Please note that all values here are machine-learned estimates of the indicated method's results, not actual calculations or measurements. Some random noise has been added.

Evaluating the energy of segregation (dopant at the optimal interface site minus dopant in the semiconductor) for one C atom in place of a host Si atom at an interface site in the amorphous Al2O3/Si3Ge(001) stack (remark: an idealized interface; a learned potential made the glass) with surrogate DFT (r2SCAN) gives about -1.43 eV.
Note on Zr at an interstitial site next to Te-site O in cubic ZnTe: binding energy Eb for neutral defects (energy released on pairing) with surrogate hybrid DFT (HSE06) is about 1.2 eV.
For the segregation energy (best interface site versus semiconductor bulk, negative values favour pile-up) of an interstitial Al atom sitting between the Nb film and the Si(110) surface (remark: an idealized interface), surrogate DFT (r2SCAN) yields -2.0 eV.
We consider interstitial W at the interface that Ge(110) forms with TaSi2 (CrSi2 type) (remark: an idealized interface), for which the surrogate DFT (r2SCAN) segregation energy (dopant energy at the best interface site minus that inside the semiconductor) is -3.55 eV.
Estimated solute segregation energy (energy with the dopant at its preferred interface site less that with it in the semiconductor) for the Sn_Si substitutional defect at the RuO2/Si(100) interface (remark: an idealized interface) (surrogate DFT (r2SCAN)): about -0.6 eV.
For the segregation energy of a single F interstitial at the interface that Si(110) forms with Ti3Rh5 (remark: an idealized interface), surrogate DFT (r2SCAN) yields about -1.72 eV.
The surrogate hybrid DFT (HSE06) prediction for the binding energy of the complex for neutral pair from neutral constituents (energy cost of separating the pair) of a substitutional Li impurity at the Ge site adjacent to a substitutional S impurity at the Si site in zinc-blende SiGe (an ordered alloy) is 2.8 eV.
With exchange and correlation described by surrogate DFT (r2SCAN), the interface segregation energy (lowest-energy interface site minus semiconductor bulk site) for an interface between PtSn4 and Si(110) containing the Sc interstitial (remark: an idealized interface) is -1.98 eV.
The segregation energy per dopant atom obtained with surrogate DFT (r2SCAN) for an extra Ta atom between lattice sites in the interfacial region of PtGe2/Si(110) (remark: an idealized interface) is -2.0 eV.
Method: surrogate hybrid DFT (HSE06); property: binding energy (positive if they attract) (between neutral defects); structure: vanadium on Ge's site next to interstitial Ru in zinc-blende SiGe (F-43m, an ordered alloy); value: 1.6 eV.
In this work, the relaxed film-substrate work of separation for the Al(111)/Zr-terminated ZrB2(0001) (aluminium diboride structure) interface with H at an areal density of 11.5 nm^-2 (remark: this method has passed no lab check, and failed one on pairs that react) at the surrogate r2SCAN+rVV10 level is 1.6 J m-2.
In the case of the (Ti_i + Au_i) complex in h-boron nitride, the pair binding energy (positive if bound) for neutral defects from surrogate hybrid DFT (HSE06) is 2.66 eV.
What does surrogate hybrid DFT (HSE06) give for the binding energy (positive if they attract) (between neutral defects) of a defect pair of a Ru interstitial and B-site Ag (Ru<sub>i</sub>–Ag<sub>B</sub>) in cubic BAs? 2.68 eV.
[surrogate hybrid DFT (HSE06)] The complex binding energy (neutral pair from neutral constituents, > 0 is attractive) for the Pd_i–S_O pair in C-type Sc2O3 is 0.9 eV.
With exchange and correlation described by surrogate DFT (r2SCAN), the work of separation for the Al(001)/TiSi2(001) (C49 structure) interface after the addition of 5.3 H atoms per square nanometre (remark: not checked against measurements) is 1.8 J m-2.
Estimated neutral complex binding energy for a single Se vacancy in monolayer MoSe2 after capturing an adsorbed B atom (surrogate hybrid DFT (HSE06)): 3.0 eV.
Question: For Br on N's site next to Br on N's site in wurtzite GaN (P63mc), what is the complex binding energy (> 0 is attractive) for neutral defects in surrogate hybrid DFT (HSE06)? Answer: -0.4 eV.
Turning to an interstitial Zr atom neighboring a vanadium-for-Si substitution in zinc blende Si0.5Ge0.5 (F-43m, no. 216, ordered mixed crystal), the surrogate hybrid DFT (HSE06) binding energy (positive if they attract) (between neutral defects) amounts to about 1.9 eV.
